Rough figures, taken from calculations and perturbed at random

| Formula | Space group | Case | Functional | Remark | Result |
|---|---|---|---|---|---|
| Hf0.5Zr0.5O2 in hafnia's polar orthorhombic form, with Hf and Zr in alternate (001) planes | - | substitutional W on the Hf sublattice next to interstitial H | approximate HSE06 | some electrons of W_Hf–H_i(-3) may be the host's own | ε(-2/-3) measured down from the conduction band edge 0.64 eV |
| monoclinic ZrO2 | - | Ga on Zr's site | approximate HSE06 | the host may rearrange around Ga_Zr(+1) | +1/0 thermodynamic level below the CBM 5.04 eV |
| hexagonal GaN | - | nearest-neighbour pair of Si on the Ga sublattice and Ca occupying one Ga site | approximate HSE06 | - | CBM-referenced depth of ε(+1/0) 3.19 eV |
| o-HfO2 | Pca21 | C on O's site next to a vacancy of O | approximate HSE06 | - | charge transition level (+2/0) below the conduction band minimum 3.51 eV |
| wurtzite AlN | P63mc | arsenic at a nitrogen site | approximate HSE06 | As_N can rearrange into a lower defect | E_C − ε(+1/0) 4.07 eV |
| 4H-SiC | - | nearest-neighbour pair of Sc occupying one Si site and Be on the Si sublattice | approximate HSE06 | Be_Si–Sc_Si can rearrange into a lower defect | E_C − ε(-2/-3) 1.26 eV |